ML-r2SCAN predicts that a Co$_{3}$Fe gate on Al$_{2}$O$_{3}$ (remark: a learned potential made the glass) has an unrelaxed W$_{sep}$ of 1.74 J/m2.

ML-r2SCAN predicts that BaEr2CuO5 [Pnma] has a static dielectric constant of 18.0.

ML-r2SCAN+U predicts that Fr$_{2}$VH$_{5}$ [Pmmm] has an electron effective mass m* of 2.30 m_e.

an ML model of the study of adsorption in HSE06 (starting from r2SCAN's structures) gives the (001) face of La$_{2}$InSi [Amm2] a ΔE_H* (HSE06) of -0.53 eV.

ML-r2SCAN+rVV10 gives Li$_{2}$CaMgCd$_{4}$Cl$_{14}$ [Cm] a heat of formation of -1.84 eV per atom.

ML-r2SCAN+rVV10 gives the Al$_{3}$Sc (111)/Ta$_{2}$B (101) interface (remark: this method failed a lab check) an ideal work of separation (W$_{sep}$) of 3.68 J/m2.

ML-r2SCAN predicts that rhodium containing dissolved palladium at 700 kelvin has a segregation free energy at grain boundaries (ΔF$_{seg}$) of -0.24 eV.

an ML model of a dielectric-dependent hybrid with spin–orbit coupling predicts that KNbO3/KTa0.75Nb0.25O3 on KTa0.25Nb0.75O3(001) (remark: this method failed a lab check) has a conduction-band edge of KTa$_{0.75}$Nb$_{0.25}$O$_{3}$ above that of KNbO$_{3}$ of 0.43 eV.